ML-r2SCAN+rVV10 gives Bi(0001) on SiO2(001) (α-cristobalite structure) (remark: this method failed a lab check) a work of separation of 0.75 J/m². ML-r2SCAN+rVV10 gives Cu(001) on a LaOCl(001) (matlockite type) substrate (remark: this method failed a lab check) a work of separation of 0.49 J/m².